Estimates, from a fitted model

Columns: ML-estimated thermal conductivity [W m⁻¹ K⁻¹]; ML-estimated ΔH_f [eV atom⁻¹]; ML-estimated bulk modulus [gigapascals]; ML-estimated average atomic volume [Å³]; ML-estimated shear modulus [GPa]
Mg$_{0.75}$Zn$_{0.25}$SiO$_{3}$ 3.63 -3.08 120 10.82 69
Li$_{0.7}$Ag$_{0.3}$InSe$_{2}$ 1.59 -0.81 38 25.8 15.6
Ca2.958Co0.003B0.099Al1.89Cr0.05Si3O12 6.8 -3.42 170 10.37 110
Zr$_{0.45}$Ti$_{0.55}$CoSb 12.3 -0.71 130 17.73 78
Sr$_{5}$Si$_{2}$N$_{6}$ 2.21 -1.21 90 16.57 36.3
GaBa$_{3}$Sb$_{3}$ [P2$_{1}$/c] 0.88 -1.02 31 37.6 18.1
NiSbSe$_{3}$ 1.51 -0.31 41 22.0 22.2
Ge$_{0.19}$Sn$_{0.81}$Bi$_{2}$Te$_{4}$ [R-3m] 0.67 -0.25 34 32.3 18.9
Nd$_{0.03}$Yb$_{0.97}$VO$_{4}$ 4.13 -3.15 140 13.00 55
TaMgEu 8.4 0.02 46 26.1 27.9
Ho$_{1.97}$Ni$_{0.03}$O$_{3}$ 7.5 -3.89 150 14.72 67
Ba$_{4}$C$_{3}$O$_{10}$ 2.17 -2.61 53 15.94 20.6
Hf$_{2}$CaKF$_{11}$ 1.40 -3.97 45 14.71 23.4
Lu$_{2}$Se$_{3}$ (lutetium(III) selenide) 3.08 -2.02 55 27.0 28.7
Bi$_{2}$SSe$_{2}$ 1.07 -0.32 44 27.6 21.2
AgSmCs$_{2}$Cl$_{6}$ 0.444 -2.18 26 31.3 10.8
Mn0.97Fe0.019Zn0.001Mg0.005CO3 4.57 -1.84 110 10.28 46.9
Nb$_{2}$SGa$_{0.66}$C$_{0.34}$ 11.2 -0.82 170 15.64 81
VBaSb 2.31 -0.68 41 29.6 22.9
EuSe$_{3}$ 2.49 -1.23 39 25.4 20.9
NbCsS$_{3}$ 0.73 -1.27 22 28.1 12.0
Ca$_{1.008}$Mg$_{0.984}$Fe$_{0.005}$Mn$_{0.003}$C$_{1.99}$Si$_{0.01}$O$_{6}$ 5.6 -2.40 100 10.60 47.0
TmTbKNO$_{6}$ 1.43 -2.50 90 13.37 38.8
SrHf2Mg3Zr6O20 2.35 -3.65 170 12.03 92
NaCePO 2.36 -2.17 64 19.55 34.7
Cd0.11Mn0.89Te 1.58 -0.53 37 27.1 17.1
LuYbNa$_{2}$F$_{8}$ 2.50 -3.91 71 12.77 35.6
Bi$_{2}$K$_{3}$I$_{6}$Cl$_{3}$ 0.276 -1.12 14 39.1 6.9
ZnSi$_{7}$Ag$_{3}$ 11.8 0.04 90 18.21 42.2
RbTe$_{5}$Ag$_{9}$ [R-3c] 0.212 -0.24 42 25.3 12.2
LiSc$_{0.99}$Er$_{0.01}$F$_{4}$ 5.01 -3.93 75 11.24 36.2
In$_{2}$EuGe$_{2}$ 4.79 -0.44 48 25.7 27.5